Q: What does an ML model of a dielectric-dependent hybrid+SOC give for the β-Ga2O3–β-AlIn0.25Ga0.75O3 heterointerface grown on β-Al0.25In0.25Ga1.5O3(010) (remark: this method failed a lab check)?
A: The conduction band offset ΔE_c (positive if lower in β-Ga2O3) is 0.62 eV.

Q: What does ML-r²SCAN with HSE06's shift give for Se-Ge-Te-Sb glass (11 at.% Ge, 8 at.% Te and 4 at.% Sb, balance Se) (remark: a learned potential made the glass; this method failed a lab check)?
A: The estimated band gap energy by the Tauc method is 1.35 eV.